Surrogate-model predictions

Ta2Si(112) on a LiTl(110) substrate | ML-predicted r²SCAN+rVV10 | work of separation: 2.16 J/m²
NbPd3(101) on a Nb(100) substrate | ML-predicted r²SCAN+rVV10 | work of separation: 4.67 J/m²
4H SiC(11-20) on a TaON(100) substrate | ML-predicted r²SCAN+rVV10 | work of separation: 3.72 J/m²
Ca2Al2O5(010) on a SrO(100) substrate | ML-predicted r²SCAN+rVV10 | work of separation: 1.06 J/m²
Mg(0001) on a PtSi(101) substrate | ML-predicted r²SCAN+rVV10 | work of separation: 2.54 J/m²
Ba2ZrO4(001) on a B6P(0001) substrate | ML-predicted r²SCAN+rVV10 | work of separation: 1.22 J/m²
W(110) on Mo-ended Mo3Si(001) (A15 structure) | ML-predicted r²SCAN+rVV10 (remark: this method has passed no lab check, and failed one on pairs that react) | work of separation: 4.49 J/m²
MgSe(100) on a LaScO3(100) substrate | ML-predicted r²SCAN+rVV10 | work of separation: 1.2 J/m²
NiSi(001) on a MgAl2Se4(0001) substrate | ML-predicted r²SCAN+rVV10 (remark: this method failed a lab check: work of separation) | work of separation: 0.34 J/m²
P-3m1 SnS2(0001) on P63/mmc LiO(10-10) | ML-predicted r²SCAN+rVV10 | work of separation: 0.33 J/m²
Sr(111) on GeO2(110) (rutile structure) | ML-predicted r²SCAN+rVV10 (remark: this method failed a lab check: a work of adhesion's change between two substrates) | work of separation: 2.36 J/m²
Ba2ZnSb2(010) on a ZnCN2(110) substrate | ML-predicted r²SCAN+rVV10 | work of separation: 0.76 J/m²
Fm-3m NdS(100) on F-43m CdTe(100) | ML-predicted r²SCAN+rVV10 (remark: this method failed a lab check: work of separation) | work of separation: 0.73 J/m²
TiSi2(001) (Cmcm) on a Ti8Se3(20-1) substrate | ML-predicted r²SCAN+rVV10 | work of separation: 3.64 J/m²
Mo5Si3(101) on a Ni(111) substrate | ML-predicted r²SCAN+rVV10 | work of separation: 4.31 J/m²
ZrB2(10-11) on a Ti2O(01-11) substrate | ML-predicted r²SCAN+rVV10 | work of separation: 3.26 J/m²
Pt(111) bonded to ZrN(001) (rock salt type) | ML-predicted r²SCAN+rVV10 (remark: this method has passed no lab check, and failed one on pairs that react) | work of separation: 4.01 J/m²
Ta2C(01-11) on an Ir3Ge7(110) substrate | ML-predicted r²SCAN+rVV10 | work of separation: 3 J/m²
Mg(0001) on a LiPd(0001) substrate | ML-predicted r²SCAN+rVV10 | work of separation: 2.68 J/m²
Ge(110) on a PbClF(001) substrate | ML-predicted r²SCAN+rVV10 | work of separation: 0.25 J/m²
Sn(100) bonded to Si-ended Mo3Si(110) (A15 type) | ML-predicted r²SCAN+rVV10 (remark: this method has passed no lab check, and failed one on pairs that react) | work of separation: 1.48 J/m²
Fd-3m Bi2Ru2O7(100) on Pm-3n W(110) | ML-predicted r²SCAN+rVV10 | work of separation: 4.27 J/m²
Pm-3m ScAl3(111) on P4/mmm NbRu(101) | ML-predicted r²SCAN+rVV10 | work of separation: 3.57 J/m²
CuMnAs(100) on a t-ZrO2(101) substrate | ML-predicted r²SCAN+rVV10 (remark: this method failed a lab check: work of separation) | work of separation: 1.57 J/m²